Machine-learning estimates, not calculations

zinc-blende gallium arsenide, F–P complex (F$_{\mathrm{i}}$–P$_{\mathrm{As}}$) | estimated hybrid DFT (HSE06) | association energy for E$_F$ at midgap (isolated defects minus complex) 0.12 eV
HfZrO4 (Pc), In on Hf's site next to a vacancy of Hf, an ordered alloy | estimated hybrid DFT (HSE06) | association energy for Fermi level at the host's own trapped hole's level (isolated defects minus complex) 0.69 eV
diamond cubic silicon, Pd–Ge complex (Pd$_{\mathrm{Si}}$–Ge$_{\mathrm{Si}}$) | ML-predicted hybrid DFT (HSE06) | association energy for E$_F$ at the CBM (isolated defects minus complex) 0.01 eV
diamond-cubic germanium, Si–Mg complex (Si$_{\mathrm{Ge}}$–Mg$_{\mathrm{Ge}}$) | ML-hybrid DFT (HSE06) | association energy for Mg$_{\mathrm{Ge}}^{2-}$ + Si$_{\mathrm{Ge}}^{0}$ ⇌ (Mg$_{\mathrm{Ge}}$-Si$_{\mathrm{Ge}}$)$^{2-}$ (isolated defects minus complex) -0.03 eV
beta-gallium oxide (C2/m), Ti–La complex (Ti$_{\mathrm{Ga}}$–La$_{\mathrm{Ga}}$) | ML-estimated hybrid DFT (HSE06) | association energy for neutral defects (isolated defects minus complex) 0.05 eV
β-silicon nitride, Sr–Ga complex (Sr$_{\mathrm{Si}}$–Ga$_{\mathrm{Si}}$) | ML-hybrid DFT (HSE06) | association energy for Ga$_{\mathrm{Si}}^{0}$ + Sr$_{\mathrm{Si}}^{1+}$ ⇌ (Ga$_{\mathrm{Si}}$-Sr$_{\mathrm{Si}}$)$^{1+}$ (isolated defects minus complex) 0.82 eV
m-hafnium oxide, Nb–C complex (Nb$_{\mathrm{Hf}}$–C$_{\mathrm{Hf}}$) | ML-hybrid DFT (HSE06) | association energy for C$_{\mathrm{Hf}}^{3+}$ + Nb$_{\mathrm{Hf}}^{1+}$ ⇌ (C$_{\mathrm{Hf}}$-Nb$_{\mathrm{Hf}}$)$^{4+}$ (isolated defects minus complex) -0.07 eV
4H-SiC (P63mc), As on Si's site next to S on C's site | ML-hybrid DFT (HSE06) | association energy for As$_{\mathrm{Si}}^{1+}$ + S$_{\mathrm{C}}^{0}$ ⇌ (As$_{\mathrm{Si}}$-S$_{\mathrm{C}}$)$^{1+}$ (isolated defects minus complex) 1.05 eV
corundum (alumina), Te–Sn complex (Te$_{\mathrm{O}}$–Sn$_{\mathrm{Al}}$) | ML-hybrid DFT (HSE06) | association energy for Sn$_{\mathrm{Al}}^{1-}$ + Te$_{\mathrm{O}}^{0}$ ⇌ (Sn$_{\mathrm{Al}}$-Te$_{\mathrm{O}}$)$^{1-}$ (isolated defects minus complex) 0.77 eV
monoclinic zirconia (P2$_1$/c), N–Cl complex (N$_{\mathrm{i}}$–Cl$_{\mathrm{O}}$) | ML-estimated hybrid DFT (HSE06) | association energy for Cl$_{\mathrm{O}}^{1+}$ + N$_{\mathrm{i}}^{1+}$ ⇌ (Cl$_{\mathrm{O}}$-N$_{\mathrm{i}}$)$^{2+}$ (isolated defects minus complex) 0.09 eV
bixbyite indium oxide, Cl–vacancy complex (Cl$_{\mathrm{i}}$–Va$_{\mathrm{O}}$) | ML-estimated hybrid DFT (HSE06) | association energy for Va$_{\mathrm{O}}^{2+}$ + Cl$_{\mathrm{i}}^{1+}$ ⇌ (Va$_{\mathrm{O}}$-Cl$_{\mathrm{i}}$)$^{3+}$ (isolated defects minus complex) -0.42 eV
rutile TiO2 (P42/mnm), Ca on Ti's site next to interstitial H | ML-hybrid DFT (HSE06) | association energy for neutral defects (isolated defects minus complex) 2.71 eV
α-quartz silica (P3$_2$21), Y–Si complex (Y$_{\mathrm{Si}}$–Si$_{\mathrm{O}}$) | surrogate hybrid DFT (HSE06) | association energy for Si$_{\mathrm{O}}^{2+}$ + Y$_{\mathrm{Si}}^{1+}$ ⇌ (Si$_{\mathrm{O}}$-Y$_{\mathrm{Si}}$)$^{3+}$ (isolated defects minus complex) 6.39 eV
rutile SnO2 (P42/mnm), C on O's site next to interstitial Cl | ML-hybrid DFT (HSE06) | association energy for C$_{\mathrm{O}}^{1-}$ + Cl$_{\mathrm{i}}^{1+}$ ⇌ (C$_{\mathrm{O}}$-Cl$_{\mathrm{i}}$)$^{0}$ (isolated defects minus complex) 1.43 eV
wurtzite gallium nitride, Cr–As complex (Cr$_{\mathrm{i}}$–As$_{\mathrm{N}}$) | ML-hybrid DFT (HSE06) | association energy for As$_{\mathrm{N}}^{0}$ + Cr$_{\mathrm{i}}^{2+}$ ⇌ (As$_{\mathrm{N}}$-Cr$_{\mathrm{i}}$)$^{2+}$ (isolated defects minus complex) 0.43 eV
ZB indium phosphide, Ga–Fe complex (Ga$_{\mathrm{P}}$–Fe$_{\mathrm{In}}$) | ML-estimated hybrid DFT (HSE06) | association energy for neutral defects (isolated defects minus complex) 0.89 eV
2H-aluminum nitride, Si–Mo complex (Si$_{\mathrm{Al}}$–Mo$_{\mathrm{Al}}$) | ML-predicted hybrid DFT (HSE06) | association energy for Mo$_{\mathrm{Al}}^{2+}$ + Si$_{\mathrm{Al}}^{1+}$ ⇌ (Mo$_{\mathrm{Al}}$-Si$_{\mathrm{Al}}$)$^{3+}$ (isolated defects minus complex) -1.01 eV
molybdenite (molybdenum disulfide) (P6$_3$/mmc), Fe–Be complex (Fe$_{\mathrm{i}}$–Be$_{\mathrm{Mo}}$) | ML-hybrid DFT (HSE06) | association energy for neutral defects (isolated defects minus complex) 3.25 eV
α-beryllium oxide, Se–Mg complex (Se$_{\mathrm{O}}$–Mg$_{\mathrm{Be}}$) | ML-estimated hybrid DFT (HSE06) | association energy for neutral defects (isolated defects minus complex) 0.11 eV
cuprite (cuprous oxide), Si–Ag complex (Si$_{\mathrm{Cu}}$–Ag$_{\mathrm{Cu}}$) | ML-hybrid DFT (HSE06) | association energy for Ag$_{\mathrm{Cu}}^{0}$ + Si$_{\mathrm{Cu}}^{1-}$ ⇌ (Ag$_{\mathrm{Cu}}$-Si$_{\mathrm{Cu}}$)$^{1-}$ (isolated defects minus complex) 0.19 eV
cubic diamond (carbon), N–Mg complex (N$_{\mathrm{i}}$–Mg$_{\mathrm{C}}$) | ML-hybrid DFT (HSE06) | association energy for E$_F$ at midgap (isolated defects minus complex) 3.71 eV
Si2N2O (Cmc21), Ba on Si's site next to P on N's site | ML-predicted hybrid DFT (HSE06) | association energy for Ba$_{\mathrm{Si}}^{0}$ + P$_{\mathrm{N}}^{0}$ ⇌ (Ba$_{\mathrm{Si}}$-P$_{\mathrm{N}}$)$^{0}$ (isolated defects minus complex) 2.12 eV
α-SnO (P4/nmm), Al on Sn's site next to Ta on Sn's site | ML-predicted hybrid DFT (HSE06) | association energy for E$_F$ at the CBM (isolated defects minus complex) 0.3 eV
alpha-quartz germanium dioxide (P3$_1$21), P–K complex (P$_{\mathrm{Ge}}$–K$_{\mathrm{Ge}}$) | estimated hybrid DFT (HSE06) | association energy for K$_{\mathrm{Ge}}^{1-}$ + P$_{\mathrm{Ge}}^{1+}$ ⇌ (K$_{\mathrm{Ge}}$-P$_{\mathrm{Ge}}$)$^{0}$ (isolated defects minus complex) 1.82 eV